Approximate values: calculated results with some random noise added.

For the segregation energy from bulk In$_{0.5}$Ga$_{0.5}$As of Cd in place of Ga or In at the interface of In0.5Ga0.5As on InP(001) (0.72×10¹⁴ per cm²), approximate r²SCAN yields 0.11 eV.
For magnesium occupying Ge or Si lattice sites at the interface of Si$_{0.5}$Ge$_{0.5}$ on (111)-oriented silicon (impurity sheet density 1.95×10¹⁴ cm⁻²) (remark: the alloy is an ordered stand-in), the segregation energy from bulk Si at the approximate r²SCAN level of theory is about -0.48 eV.
Result for Ge on (111) Si with P substitution for either Ge or Si at the interface (impurity sheet density 1.95×10¹⁴ cm⁻²), approximate HSE06 level, partitioning energy (bulk Ge minus bulk Si): about 0.33 eV.
The approximate r2SCAN (Ansatz, unrelaxed, spin orbit: False) data give the change in electron Schottky barrier height for B for Si in the film (site 1, with 3 Hf and 3 Si as neighbours) at a contact of amorphous Hf0.50Si0.50 on Si, sample 4 as 0.2 eV.
Within approximate r²SCAN, the segregation energy from bulk Al$_{0.25}$Ga$_{0.75}$As for Cd in place of Al or Ga at the interface of Al0.25Ga0.75As on GaAs(001) (0.78×10¹⁴ per cm²) comes to 0.0 eV.
The short answer is that the approximate r2SCAN with HSE06 band edges hole barrier height for crystalline HfN on amorphous Al2O3 with 4.5 O/nm² between them (remark: a learned potential made the glass; doubtful) is 4.75 eV.
The approximate HSE06 prediction for the metastable donor level (1+/0) below E$_c$ of the complex formed by an indium dopant on a gallium site and a carbon dopant on a nitrogen site (InGa–CN) in wurtzite GaN is about 2.94 eV.
What does approximate HSE06 give for the segregation energy from bulk Ge of Ge on (111) Si with P substitution for either Ge or Si at the interface (impurity sheet density 1.95×10¹⁴ cm⁻²)? about -0.36 eV.
The approximate r²SCAN data give the E$_{bind}$ of the vacancy-impurity complex (attractive if > 0) for vacancy-assisted diffusion of substitutional tin on ruthenium sites in hcp Ru (#194) as 0.59 eV.
With exchange and correlation described by approximate HSE06, the metastable double donor level (2+/1+) below E$_c$ for Al on Zr's site next to N on O's site in HfZrO4 (Pc, an ordered alloy) is 3.81 eV.
In this work, the transition level (0/2-) above E$_v$ for the complex formed by a zinc dopant on an aluminum site and a silicon dopant on an aluminum site (ZnAl–SiAl) in wurtzite AlN (remark: at or just beyond a band edge in HSE06) at the approximate HSE06 level is about 5.88 eV.
For reference, the approximate r2SCAN+rVV10 work of separation (WoS) for Mo(111) on top of Ca(111) is 2.35 J/m^2.
Using approximate r²SCAN, we find that the transition level (2+/0) above E$_v$ for the complex formed by an oxygen dopant on a nitrogen site and an oxygen dopant on a nitrogen site (ON–ON) in β-Si$_3$N$_4$ is 2.24 eV.
The E$_{seg}$ per defect for the Rh Σ5(210) GB with interstitial S (site 1) and Si substituting for Rh at the small-volume site, according to approximate r2SCAN (Ansatz, on a learned potential's structure, mesh ang: 32), is -1.30 eV.
[approximate r²SCAN] The metastable acceptor level (0/1-) above E$_v$ for Ga on Al's site next to Si on Al's site in wurtzite AlN (P63mc) is about 4.72 eV.
Within approximate r2SCAN+rVV10 with HSE06 band edges, the ΔE$_c$ (SnS$_2$ relative to Bi$_2$Te$_2$Se) for the 2D heterostructure SnS$_2$/Bi$_2$Te$_2$Se comes to about 0.3 eV.
